Estimates for ideal, clean interfaces

With ML-predicted r²SCAN+rVV10, we obtain for Zn(0001) in contact with Zr-terminated SrZrO$_3$(101) (orthorhombic perovskite type) (remark: this method failed a lab check: a work of adhesion's change between two substrates) a work of separation of 0.8 J/m^2.
With ML-predicted r²SCAN+rVV10, we obtain for Re(0001) in contact with Li$_2$O(111) (antifluorite type) (remark: this method failed a lab check: a work of adhesion's change between two substrates) a work of separation of 0.65 J/m^2.
With ML-predicted r²SCAN+rVV10, we obtain for a film of Rh(100) on NbP(001) a work of separation of 5.29 J/m^2.
Calculations on a film of NbGe$_2$(10$\bar{1}$0) on NbPd$_3$(001) with ML-predicted r²SCAN+rVV10 yield a work of separation of 3.69 J/m^2.
With ML-predicted r²SCAN+rVV10, we obtain for a film of Hf$_2$Si(101) on rhombohedral GeTe(11$\bar{2}$0) (remark: this method failed a lab check: work of separation) a work of separation of 1.96 J/m^2.
With ML-predicted r²SCAN+rVV10, we obtain for P-421c Pd4S(001) on I4/mmm In(101) a work of separation of 3.12 J/m^2.
Calculations on a film of LaRu$_2$(100) on Cr$_3$C$_2$(001) with ML-predicted r²SCAN+rVV10 yield a work of separation of 4.02 J/m^2.
Calculations on V(110) on B-ended Mo2B(001) (CuAl2 structure) with ML-predicted r²SCAN+rVV10 (remark: this method has passed no lab check, and failed one on pairs that react) yield a work of separation of 5.67 J/m^2.
Calculations on a film of tetragonal YSi$_2$(001) on NiSb(0001) with ML-predicted r²SCAN+rVV10 yield a work of separation of 3.25 J/m^2.
Calculations on Fm-3m Au(111) on Cmc21 K2S3(100) with ML-predicted r²SCAN+rVV10 (remark: this method failed a lab check: work of separation) yield a work of separation of 0.68 J/m^2.
Calculations on a film of AgBr(111) on CsCl(110) with ML-predicted r²SCAN+rVV10 yield a work of separation of 0.43 J/m^2.
Calculations on a film of Ni$_3$Sn$_4$(20$\bar{1}$) on Pt$_2$Si(101) with ML-predicted r²SCAN+rVV10 yield a work of separation of 2.38 J/m^2.
With ML-predicted r²SCAN+rVV10, we obtain for a film of RhTe(10$\bar{1}$1) on SrSn(010) a work of separation of 1.42 J/m^2.
Calculations on a film of Li$_2$CeP$_2$(0001) on BeSe(110) with ML-predicted r²SCAN+rVV10 yield a work of separation of 0.4 J/m^2.
With ML-predicted r²SCAN+rVV10, we obtain for a film of LiCl(100) on cubic CdS(110) a work of separation of 0.25 J/m^2.
Calculations on a film of NiSi$_2$(110) on LiPd(10$\bar{1}$1) with ML-predicted r²SCAN+rVV10 yield a work of separation of 2.53 J/m^2.